Surrogate-model predictions for possibly hypothetical materials.

1. ScPt2 (I4/mmm, no. 139), (112) slab: ML-r2SCAN meta-GGA surface energy 1.7 J/m2